# Machine-learning estimates for known or invented materials

Pnnm OsSb2(010) on I-42d CuInSe2(110) | ML-r2SCAN+rVV10 (remark: this method failed a lab check) | work of separation W_sep 0.8 J/m2
tetragonal TiAlN2(001) [rock salt (100)]/hexagonal AlN(11-20) | ML-r2SCAN+rVV10 (remark: this method failed a lab check) | work of separation W_sep 3.1 J/m2
rhombohedral AlF3(0001)/trigonal SiO2(10-10) | ML-r2SCAN+rVV10 (remark: this method failed a lab check) | work of separation W_sep 2.9 J/m2
cubic MgSe(100)/orthorhombic BaCu4S3(010) | ML-r2SCAN+rVV10 (remark: this method failed a lab check) | work of separation W_sep 0.5 J/m2